crystal, space group, functional, result
Ba2Ag3BiSi4, P-4m2, ML-r²SCAN+rVV10, reflectivity at 633 nm 48.3 %
CeP2S6, P42/m, ML-r²SCAN+rVV10, net spin moment 0.001 Bohr magnetons per atom
Mg4Al6O13, I-43m, ML-DFT (PBEsol), net spin moment 0.000 Bohr magnetons per atom
CaRh2Ge, Cmcm, ML-DFT (r2SCAN), bulk modulus (K) 113 GPa